Estimated by a model fitted to DFT

{"formula": "diamond cubic Si", "case": "first-neighbour pair formed by substitutional Sb on the Si site and one Ta atom in place of a host Si atom", "xc": "ML-HSE06", "binding energy of the complex formed via Sb_Si(+1) + Ta_Si(0) + e⁻ → Sb_Si–Ta_Si(0) [eV]": 0.39}